ML-HSE06 hybrid DFT predicts that Ba6HfO8 (I4/mmm) has an estimated energy gap including spin-orbit interaction of 3.50 eV. ML-HSE06 hybrid DFT predicts that NaAgIn2Se2S2 (R-3m) has an estimated energy gap including spin-orbit interaction of 0.75 eV. ML-r2SCAN meta-GGA predicts that Al3O22PbPu3V3Zr (P2) has an estimated energy gap including spin-orbit interaction of 0.83 eV. ML-r2SCAN+rVV10 gives Br6Cs2CuY (Fm-3m) an estimated energy gap including spin-orbit interaction of 2.70 eV. ML-r2SCAN+rVV10 predicts that CuCoFeTe3 (P21/m) has an estimated energy gap including spin-orbit interaction of 0.00 eV. ML-GW (G₀W₀@r2SCAN) gives Ag3TaSe4 (P-43m) an estimated energy gap including spin-orbit interaction of 2.65 eV. ML-r2SCAN meta-GGA predicts that Au4HfLaY2 (P2/m) has an estimated energy gap including spin-orbit interaction of 0.00 eV. ML-r2SCAN meta-GGA gives Ag3Pt12Sb (P4/mmm) an estimated energy gap including spin-orbit interaction of 0.00 eV.